Rough figures, taken from calculations and perturbed at random.

The approximate hybrid DFT (HSE06) metastable E(+3/+2) - E$_{VBM}$ for a pair made of a substitutional N impurity at the O site and interstitial H in InGaZnO$_{4}$ (P2/m, modeled as an ordered alloy) is about 1.51 eV.
For a pair made of a substitutional F impurity at the O site and interstitial H in polar orthorhombic HfO$_{2}$ (Pca2$_{1}$), the metastable E(+2/+1) - E$_{VBM}$ expected from approximate hybrid DFT (HSE06) is about 5.37 eV.
Density functional theory with approximate DFT (r2SCAN) puts the metastable acceptor ionization energy (0/−1) for interstitial Cu in monoclinic HfO2 (P21/c) at about 3.9 eV.
According to approximate hybrid DFT (HSE06), the metastable E(−1/−2) - E$_{VBM}$ for a pair made of a substitutional In impurity at the Hf site and a substitutional N impurity at the O site in monoclinic HfO$_{2}$ equals 2.12 eV.
In the case of a Ti vacancy in anatase TiO$_{2}$ (remark: the host may rearrange around v_Ti(0)), the metastable acceptor ionization energy (0/−1) from approximate hybrid DFT (HSE06) is 2.16 eV.
The table lists the approximate hybrid DFT (HSE06) metastable E(+2/+1) - E$_{VBM}$ for interstitial H next to interstitial H in h-BN (P63/mmc) (remark: H_i–H_i(+2) is lower with its parts further apart) as 2.54 eV.
Going by approximate DFT (r2SCAN), the metastable E(−1/−2) - E$_{VBM}$ for a pair made of a substitutional N impurity at the O site and a substitutional Sr impurity at the Hf site in ordered Hf$_{0.5}$Zr$_{0.5}$O$_{2}$ (Pc, modeled as an ordered alloy) should be about 1.47 eV.
For reference, the approximate hybrid DFT (HSE06) metastable acceptor ionization energy (0/−1) for a pair made of a substitutional Be impurity at the Ga site and a substitutional S impurity at the O site in beta-Ga$_{2}$O$_{3}$ is about 2.11 eV.
With the approximate DFT (r2SCAN) functional, the metastable E(+2/+1) - E$_{VBM}$ for an O vacancy in tetragonal SnO works out to 0.0 eV.
The metastable acceptor ionization energy (0/−1) for interstitial H in ZnSe, according to approximate DFT (r2SCAN), is about 0.7 eV.
Approximate DFT (r2SCAN) | N on O's site next to a vacancy of O in HfZrO4 (Pc, an ordered alloy) (remark: the host may rearrange around N_O–v_O(+7); N_O–v_O(+7) may not be converged; a level of N_O–v_O may be missing) | metastable E(+7/+6) - E$_{VBM}$ | 0.87 eV
At the approximate hybrid DFT (HSE06) level, the metastable E(+2/+1) - E$_{VBM}$ for a pair made of a substitutional S impurity at the O site and a substitutional Si impurity at the Hf site in m-HfO$_{2}$ (remark: a level of S_O–Si_Hf may be missing) is 2.82 eV.
